Neural-network predictions for materials that may not exist (not first-principles results).

- CrMnN (space group P4/nmm), (001) surface: ML-r2SCAN isotropic surface stress f (tensile positive) 3.75 N/m
- AgF4Tl (space group C2/c, #15): ML-r2SCAN+U tensile modulus 45.7 GPa
- Bi2STe8Tl4Y8 (space group R-3m, #166): ML-r2SCAN+rVV10 imaginary dielectric function ε2 (interband only) at 1.5 eV 5.80
- Cs2Sn3Br4O15 (space group P-1): ML-r2SCAN+rVV10 33 component of the elastic stiffness tensor in Voigt notation 54 GPa
- LiRuAlSi (space group P4mm): ML-r2SCAN imaginary dielectric function ε2 (interband only) at 2 eV 17.4
- Gd3Y3Ho2Sc2In6 (space group Immm): ML-r2SCAN 11 component of the elastic stiffness tensor in Voigt notation 99 GPa
- HfTi2NiCu2Al3 (space group Amm2): ML-r2SCAN imaginary dielectric function ε2 (interband only) at 0.75 eV 46.8
- Mg2MnSb2 (space group P-3m1, #164): ML-r2SCAN+rVV10 shifted to the HSE06 gap direct absorption onset at α = 1 μm⁻¹ 1.68 eV
- Mg4NiPt (space group I422, #97): ML-r2SCAN plasmonic FOM (−Re ε/Im ε) at 633 nm 0.57
- BaCu14O8 (space group F222, #22): ML-r2SCAN+U shifted to the HSE06 gap refractive index nc at 589 nm 2.81
- NbRuV2 (space group Fm-3m, #225): ML-r2SCAN absorption cross section per unit volume of a small sphere in water from 700 to 1350 nm 2.91 μm²/μm³
- V6Po7MoSe7 (space group P4/m): ML-r2SCAN+D4 largest local moment 1.80 Bohr magnetons